Estimated by a model fitted to DFT

tetragonal TmOI(001) with a cubic NaBr(100) overlayer; ML-predicted r2SCAN+rVV10; ideal work of separation 0.17 J/m²
tetragonal TiAl₃(112) with a hexagonal Nb₂AlC(0001) overlayer; ML-predicted r2SCAN+rVV10; ideal work of separation 4.23 J/m²
hexagonal ScTe(101̄0) with an orthorhombic V₃B₄(112) overlayer; ML-predicted r2SCAN+rVV10; ideal work of separation 1.38 J/m²
orthorhombic Si₂N₂O(110) with a cubic Laves phase YNi₂(100) overlayer; ML-predicted r2SCAN+rVV10 (remark: this method failed a lab check: work of separation); ideal work of separation 3.69 J/m²